Estimated by a model fitted to DFT

baddeleyite-type HfO2, Cu_i-Be_i | ML-DFT-HSE06 | binding energy ((Be_i–Cu_i)′ from Be_i^{×} + Cu_i′, > 0 is attractive) 0.65 eV
wurtzite GaN (P63mc), Ge on Ga's site next to interstitial O | ML-DFT-HSE06 (remark: shallow levels aren't counted) | E(+/−) - E_VBM 2.19 eV
4H-SiC (P63mc, #186), Te_C-P_Si | ML-estimated DFT-HSE06 | binding energy (Fermi energy at mid-gap, > 0 is attractive) -0.8 eV
α-quartz SiO2, interstitial Ga (Ga_i) diffusion, q = +3 | surrogate DFT-r2SCAN | migration barrier 0.2 eV
sapphire (Al2O3), N_i-Cl_i | ML-predicted DFT-HSE06 | binding energy ((Cl_i–N_i)′ from Cl_i^{×} + N_i′, > 0 is attractive) 0.8 eV
AlN (P63mc), As migration by the interstitial mechanism, wurtzite, charge +3 | ML-predicted DFT-r2SCAN | migration barrier 1.7 eV
cubic Y2O3 (Ia-3, #206), Zn_Y-Hf_Y | ML-predicted DFT-HSE06 | binding energy (neutral defects, > 0 is attractive) 4.62 eV
diamond-cubic Si, interstitial C (C_i) diffusion, q = +2 | surrogate DFT-r2SCAN | migration barrier 0.77 eV